Ba2CdUS6 (R3) was studied in ML-r2SCAN+rVV10, where its hole effective mass m<sub>h</sub>* equals 1.8 m_e.